Q: What does ML-r²SCAN+rVV10 give for La₃SeS₂ (space group No. 71)?
A: The G is 39.3 GPa.